According to ML-r2SCAN, Y2HfZn6 (space group P6/mmm) has a bulk modulus of 88 GPa.